Surrogate-model predictions for known or invented materials

BiCr10P6Sm in Fm-3m; ML-r2SCAN (remark: 4f levels left out); estimated E_gap: 0.0 eV
O6RbSbTi2 in P4mm, neutral O vacancy, O-rich conditions; ML-r2SCAN; formation enthalpy: 4.8 eV
Zr2Ag in contact with Si(001), with Sb segregated at the interface; ML-r²SCAN with HSE06 band edges (remark: this method failed a lab check); n-type Schottky barrier: 0.2 eV
Mn3S2Te in Ibam, at 300 kelvin; ML-r²SCAN+rVV10; isotope-pure lattice thermal conductivity (LTC): 3.0 W/(m K)
BrO4WY in C2/m; ML-r2SCAN; average electron effective mass: 1.4 m0
Ag15AlIn4 in P4/mmm; ML-r2SCAN; estimated E_gap: 0.0 eV
indium digermanate (In2Ge2O7) in Fd-3m, (210) facet; ML-r2SCAN; surface energy γ: 1.6 J m-2
CuAu(101)/SiO2(110) (rutile structure); ML-r²SCAN+rVV10 (remark: this method failed a lab check); work of separation W_sep: 0.8 J m-2
La2AgGaS5 in Cmc21; ML-r2SCAN; hole effective mass mp*: 1.3 m0
Cs2Cu3F12Sn in P63; ML-r²SCAN+U and HSE06; static dielectric constant ε0: 7
RbDyS2(0001) covered by Sc2Te3(001); ML-r²SCAN+rVV10 with HSE06 band edges (remark: 4f levels left out); valence band step from RbDyS2 to Sc2Te3: 0.0 eV
CoPPt in C2/m; ML-r2SCAN; shear modulus: 65 GPa